# Predictions of a model fitted to DFT for known or invented materials (not simulated directly)

When the Pd/F-terminated diamond(001) interface is calculated with ML-r2SCAN, the interface energy is -2.64 J/m².